ML estimates for materials that may not exist (not simulated directly):

| compound | space group | system | method | remark | result |
|---|---|---|---|---|---|
| amorphous (Y2O3)0.42(SiO2)0.473(Ta2O5)0.107 | - | - | ML-r²SCAN | a learned potential made the glass | form. energy -3.42 eV/atom |
| Pd | #194 | barium dissolved at low concentration | ML-r²SCAN | - | solution energy referenced to the solute's elemental chemical potential 0.21 eV |
| amorphous (ZrO2)0.699(K2O)0.19(P2O5)0.037(GeO2)0.074 | - | - | ML-r2SCAN+rVV10 | a learned potential made the glass | energy of formation from the elements -3.17 eV/atom |
| amorphous Ga35Te57S8 (at.%) | - | - | ML-r2SCAN with HSE06's shift | a learned potential made the glass; this method failed a lab check | predicted E_Tauc 0.89 eV |
| ScAu/Ga2AsSb(110) stack | - | - | ML-r²SCAN | - | specific interfacial energy 0.02 J/m^2 |
| MoMn3 | #225 | (110)-oriented surface | ML-r²SCAN | - | Ead of F using r²SCAN -1.59 eV |
| InAsO3 | #41 | - | ML-r2SCAN+rVV10 | - | modulus of rigidity (G) 33.3 GPa |
| amorphous Al0.61B0.2Si0.19O0.67N0.62 | - | - | ML-r2SCAN+rVV10 | a learned potential made the glass | energy of formation from the elements -2.09 eV/atom |
| Y5Mg6 | Cmmm | (021) surface | an ML model of the study of adsorption in HSE06 (starting from r2SCAN's structures) | - | HSE06 adsorption energy of OH -2.49 eV |
| SrGe2O5 | #78 | - | ML-r2SCAN+U | - | hole effective mass mp* 4.9 m_e |
| BeLi2SiO4 | #31 | - | ML-HSE | - | high-frequency dielectric constant 2.62 |
| I41md NbAs(101) on I-4 ZnAl2Te4(100) | - | - | ML-r2SCAN+rVV10 | this method failed a lab check | ideal work of separation (W_sep) 1.05 J/m^2 |
| CsBBr4 | #62 | - | ML-r²SCAN | without LO-TO splitting | highest optical phonon frequency at Γ 636 1/cm |
| InGe14As | #216 | (110)-oriented surface | ML-r²SCAN | - | E_vac − EF 4.70 eV |
| TiSrSiO5 | #15 | Ni substitutional on Si (NiSi) | ML-r2SCAN with HSE06 band edges | further charges may be stable | (−/0) thermodynamic transition level above the valence band edge 1.72 eV |
| In4Cu4Ce3 | #8 | - | ML-r²SCAN | - | predicted bandgap energy 0.00 eV |
| MnCr3B8 | #6 | (100)-oriented surface | ML-r²SCAN | - | surface energy 2.99 J/m^2 |
| Mg2Sn(111) (Fm-3m) on a LaAlO3(01-12) (R-3c) substrate | - | - | ML-r2SCAN+rVV10 with HSE06 band edges | - | valence band offset Ev(film) − Ev(substrate) 3.72 eV |
| CaMgC2O6 | C2/c | (20-1) surface | ML-r²SCAN | - | surface energy 0.62 J/m^2 |
| K2N2H2SeCl4 | #1 | - | ML-HSE | - | predicted bandgap energy 3.54 eV |
| TaZrC2 | #166 | (01-15)-oriented surface | ML-RPBE | - | energy of adsorption of CH3 (GGA-RPBE) 0.65 eV |
| Ca3VN3(001) (Cmcm) contacted by NbAs2(10-1) (C2/m), lattice match 2 | - | - | ML-r2SCAN+rVV10 with HSE06 band edges | this method failed a lab check | Schottky barrier to the conduction band 0.84 eV |
| BiSc0.25Al0.75O3/NaSbO3 heterojunction on PrScO3(001) | - | - | an ML model of a dielectric-dependent hybrid + SOC | this method failed a lab check | conduction band offset Ec(second layer) − Ec(first layer) -1.32 eV |
| ZnCu2O2 | #92 | - | ML-HSE | - | predicted bandgap energy 1.96 eV |
| LaLu2ScTe6 | Cmc21 | - | ML-r²SCAN | - | incompressibility 38.4 GPa |
| Ag3CaNaRa3F12 | #64 | (101)-oriented surface, from the bulk band edges | ML-HSE | - | ionization energy 6.05 eV |
| HfAg2Cl6 | #162 | - | ML-r2SCAN+rVV10 | - | me* 2.19 m_e |
| Mg3In2Se6 | P-3m1 | Mg and In on each other's sites, charge: 0 | ML-r²SCAN | - | site-exchange energy for two neighboring atoms 0.39 eV |
| CdMg3Te4 | #215 | Co substitutional on Mg (CoMg) | ML-r2SCAN+rVV10 with HSE06 band edges | further charges may be stable | (−/0) thermodynamic transition level above the valence band edge 2.20 eV |
| Fm-3m CsH(110) on Pn-3m Cu2O(110) | - | - | ML-r2SCAN+rVV10 with HSE06 band edges | - | valence band offset Ev(film) − Ev(substrate) -0.74 eV |
| Sr2B5O9(OH) | P21/c | (001) surface | ML-r²SCAN | - | ionization energy 6.12 eV |
| W4ZrBi7C16 | #2 | - | ML-r2SCAN, quasi-harmonic to first order | - | r²SCAN orientation-averaged coefficient of linear thermal expansion at 300 K 6.2 ppm/°C |